Task: estimate the ML model of a dielectric-dependent hybrid+SOC result for the interface of SrxPb1−xSnO3 (x = 0.5) with PbHfO3 on SrSnO3(001) (remark: this method failed a lab check).
Answer: valence-band offset (Sr0.5Pb0.5SnO3 minus PbHfO3) -0.34 eV

Q: What does an ML model of a dielectric-dependent hybrid+SOC give for PbTiO3/LaScO3 on PbSnO3(001) (remark: this method failed a lab check)?
A: The valence-band offset (PbTiO3 minus LaScO3) is 1.10 eV.

Q: What does an ML model of a dielectric-dependent hybrid+SOC give for the interface of β-(AlxGa1−x)2O3 (x = 0.25) with β-(AlxGa1−x)2O3 (x = 0.625) on β-Al0.5Ga1.5O3(−201) (remark: this method failed a lab check)?
A: The valence-band offset (β-Al0.5Ga1.5O3 minus β-Al1.25Ga0.75O3) is 0.26 eV.

Task: estimate the ML model of a dielectric-dependent hybrid+SOC result for the interface of β-AlGaO3 with β-Al1.5In0.25Ga0.25O3 on β-Al1.25Ga0.75O3(001) (remark: this method failed a lab check).
Answer: valence-band offset (β-AlGaO3 minus β-Al1.5In0.25Ga0.25O3) 0.11 eV

Task: estimate the ML model of a dielectric-dependent hybrid+SOC result for the interface of β-(InxGa1−x)2O3 (x = 0.125) with β-(AlxIn1−x)2O3 (x = 0.75) on β-Ga2O3(001) (remark: this method failed a lab check).
Answer: valence-band offset (β-In0.25Ga1.75O3 minus β-Al1.5In0.5O3) 0.28 eV

Q: What does an ML model of a dielectric-dependent hybrid+SOC give for the interface of β-Al0.75In0.5Ga0.75O3 with β-(InxGa1−x)2O3 (x = 0.125) on β-Al0.25Ga1.75O3(−201) (remark: this method failed a lab check)?
A: The valence-band offset (β-Al0.75In0.5Ga0.75O3 minus β-In0.25Ga1.75O3) is 0.16 eV.

Task: estimate the ML model of a dielectric-dependent hybrid+SOC result for the interface of SrSnxTi1−xO3 (x = 0.25) with PbTixGe1−xO3 (x = 0.25) on SrTiO3(001) (remark: this method failed a lab check).
Answer: valence-band offset (SrSn0.25Ti0.75O3 minus PbTi0.25Ge0.75O3) -1.04 eV

Task: estimate the ML model of a dielectric-dependent hybrid+SOC result for the interface of BaxSr1−xTiO3 (x = 0.5) with LaAlO3 on NaTaO3(001) (remark: this method failed a lab check).
Answer: valence-band offset (Ba0.5Sr0.5TiO3 minus LaAlO3) 0.31 eV

Q: What does an ML model of a dielectric-dependent hybrid+SOC give for the interface of NaSbO3 with BaSnO3 on Ba0.5Pb0.5Hf0.5Ti0.5O3(001) (remark: this method failed a lab check)?
A: The valence-band offset (NaSbO3 minus BaSnO3) is 0.12 eV.

Q: What does an ML model of a dielectric-dependent hybrid+SOC give for the interface of CaxPb1−xHfO3 (x = 0.5) with LaGaxY1−xO3 (x = 0.5) on GdScO3(001) (remark: this method failed a lab check)?
A: The valence-band offset (Ca0.5Pb0.5HfO3 minus LaGa0.5Y0.5O3) is 1.15 eV.

Q: What does an ML model of a dielectric-dependent hybrid+SOC give for the interface of β-(AlxGa1−x)2O3 (x = 0.625) with β-(AlxIn1−x)2O3 (x = 0.75) on β-Ga2O3(−201) (remark: this method failed a lab check)?
A: The valence-band offset (β-Al1.25Ga0.75O3 minus β-Al1.5In0.5O3) is -0.23 eV.

Task: estimate the ML model of a dielectric-dependent hybrid+SOC result for the interface of Ba0.5Sr0.5Hf0.5Sn0.5O3 with CaZrO3 on Ba0.5Sr0.5HfO3(001) (remark: this method failed a lab check).
Answer: valence-band offset (Ba0.5Sr0.5Hf0.5Sn0.5O3 minus CaZrO3) -0.16 eV